According to ML-r²SCAN+U, Ca₂MnO₃ in Immm has a bulk modulus of 128 GPa. At the ML-PBEsol level, TiTaTc2 in Fm-3m shows a bulk modulus of 252 GPa. According to ML-r²SCAN, Co7Ni7Ge8 in Imm2 has a bulk modulus of 175 GPa. According to ML-r²SCAN+U+rVV10, LiCrF₃ in P1̄ has a bulk modulus of 55 GPa.